ML estimates

Calculations on Sr2YFeO5 (space group P21/c) with ML-r²SCAN+U yield a Debye temperature θD from the average phonon frequency of 553 K.